## Re<sub>3</sub>Mo (F-43m)
ML-r²SCAN results
shear modulus: 102 GPa

## GdSbBr6 (C2)
ML-r2SCAN+rVV10 results
shear modulus: 6.0 GPa

## Co<sub>2</sub>Y<sub>2</sub>Te (P6<sub>3</sub>/mmc)
ML-r²SCAN results
shear modulus: 43.1 GPa

## Tl<sub>3</sub>In<sub>2</sub>Te<sub>25</sub>Pb<sub>20</sub> (P2/m)
ML-r²SCAN results
shear modulus: 18.0 GPa

## FeW<sub>4</sub>Al<sub>9</sub> (P6<sub>3</sub>/mmc)
ML-r²SCAN results
shear modulus: 99 GPa

## Zr4TaWMg4Co5 (Pmmn)
ML-r²SCAN results
shear modulus: 55 GPa

## Pt<sub>5</sub>Mg<sub>3</sub> (P-1)
ML-r²SCAN results
shear modulus: 60 GPa

## Sn2Mg3Ru (P4/mmm)
ML-r²SCAN results
shear modulus: 24.6 GPa

## CaSn2As2 (R-3m)
ML-r2SCAN+rVV10 results
shear modulus: 35.1 GPa

## GaB15Se16 (Cm)
ML-r2SCAN+D4 results
shear modulus: 31.0 GPa

## Zn<sub>2</sub>Rh<sub>3</sub>Co (P4/mmm)
ML-r²SCAN results
shear modulus: 87 GPa

## Cr<sub>8</sub>S<sub>3</sub>O<sub>21</sub> (Cmce)
ML-r2SCAN+U results
shear modulus: 69 GPa

## Bi<sub>2</sub>Ac<sub>7</sub>As<sub>3</sub>Se<sub>8</sub>S<sub>2</sub> (P1)
ML-r²SCAN results
shear modulus: 27.0 GPa

## NbRh4Be3 (I4/m)
ML-PBEsol results
shear modulus: 99 GPa

## ZrHo<sub>7</sub>Li<sub>7</sub>P<sub>2</sub>S<sub>20</sub> (Fd-3m)
ML-r2SCAN+rVV10 results
shear modulus: 28.6 GPa

## Eu2ZnSnC (P4/mmm)
ML-r²SCAN results
shear modulus: 39.7 GPa

## MnZn3 (Pm-3m)
ML-r²SCAN results
shear modulus: 56 GPa

## S<sub>5</sub>Ag<sub>2</sub>Ga (P2<sub>1</sub>/m)
ML-r²SCAN results
shear modulus: 14.5 GPa

## Al<sub>5</sub>O<sub>12</sub> (Pbcn)
ML-r2SCAN+U results
shear modulus: 89 GPa

## Rh<sub>2</sub>PdCu<sub>2</sub>Zn<sub>14</sub> (P2<sub>1</sub>/m)
ML-r²SCAN results
shear modulus: 41.8 GPa

## YAu3 (Cmcm)
ML-r²SCAN results
shear modulus: 30.8 GPa

## C11H16BNO4 (P21)
ML-PBEsol results
shear modulus: 5.8 GPa

## Mn3In9Rh16 (Amm2)
ML-PBEsol results
shear modulus: 68 GPa

## NdAsSe (Pnma)
ML-r²SCAN results
shear modulus: 47.5 GPa